A fitted model's guesses for possibly hypothetical materials (not first-principles results).

Y5As4Te (space group #12) | ML-r2SCAN+rVV10 | reflectance (λ = 633 nm): 34.1 %
ZrVTe4 (space group #10) | ML-r2SCAN+rVV10 | reflectance (λ = 633 nm): 35.7 %